Surrogate-model predictions

compound	method	remark	work of separation [J/m²]
CuZn(110) on V2C(111) (ζ-Fe2N structure)	estimated r2SCAN+rVV10	this method has passed no lab check, and failed one on pairs that react	3.1
P63/mmc Zr3Al3C5(0001) on P63mc GaN(0001)A	estimated r2SCAN+rVV10	this method failed a lab check: work of separation	4.5
SrZrO3(010) [Pnma]/BiOF(001) [P4/nmm] junction	estimated r2SCAN+rVV10	-	0.9
Mg(0001) [P63/mmc]/YCuS2(100) [Pnma] junction	estimated r2SCAN+rVV10	this method failed a lab check: work of separation	0.6
TiN(001) on OsB2(210) (ruthenium diboride structure)	estimated r2SCAN+rVV10	this method has passed no lab check, and failed one on pairs that react	1.7
TiSi2(001) [Fddd]/BaTe3(101) [P-421m] junction	estimated r2SCAN+rVV10	this method failed a lab check: work of separation	1.3
PaIr3(100) [Pm-3m]/Cu2ZnGeSe4(001) [I-42m] junction	estimated r2SCAN+rVV10	this method failed a lab check: work of separation	1.9
Nb2B3(111) [Cmcm]/TaC(100) [Fm-3m] junction	estimated r2SCAN+rVV10	-	2.9
Ta2N(0001) [P-31m]/YbIn(100) [Pm-3m] junction	estimated r2SCAN+rVV10	-	3.3
ScTe(10-10) [P63/mmc]/CdS(10-10) [P63mc] junction	estimated r2SCAN+rVV10	this method failed a lab check: work of separation	0.6
VB(111) [Cmcm]/Sr2ZnN2(110) [I4/mmm] junction	estimated r2SCAN+rVV10	this method failed a lab check: work of separation	1.9
P63/mmc Mo2GaC(0001) on Fm-3m KF(100)	estimated r2SCAN+rVV10	this method failed a lab check: work of separation	0.5
Cu2WS4(001) [I-42m]/Cu2ZnGeS4(001) [I-42m] junction	estimated r2SCAN+rVV10	-	0.7
BaS3(101) [P-421m]/Ba2ZnBi2(110) [Ibam] junction	estimated r2SCAN+rVV10	-	0.6
TaMoN(001) [P4/nmm]/PbSe(100) [Fm-3m] junction	estimated r2SCAN+rVV10	this method failed a lab check: work of separation	1.3
Fm-3m ScB12(111) on P63mc BeO(10-10)	estimated r2SCAN+rVV10	this method failed a lab check: work of separation	1.8
Ag(110) [Fm-3m]/Ni3C(10-14) [R-3c] junction	estimated r2SCAN+rVV10	-	2.9
Fd-3m HfMo2(110) on F-43m CdSe(110)	estimated r2SCAN+rVV10	this method failed a lab check: work of separation	2.3
Ni(001)/Ca-terminated CaTiO3(010) interface	estimated r2SCAN+rVV10	this method failed a lab check: a work of adhesion's change between two substrates	1.4
LaTe(100) [Fm-3m]/TiN(100) [Fm-3m] junction	estimated r2SCAN+rVV10	-	1
YB2(11-20) [P6/mmm]/TaN(10-11) [P-6m2] junction	estimated r2SCAN+rVV10	-	4.2